1. ordered Ta3.5Nb3.5Ni7B15(121) surface (No. 71): an ML model of the study of adsorption in HSE06 (starting from r²SCAN's structures) HSE06 ΔE_ads(H) -0.8 eV
2. La4Ni3O9(100) surface (No. 62): an ML model of the study of adsorption in HSE06 (starting from r²SCAN's structures) HSE06 ΔE_ads(O) 1.9 eV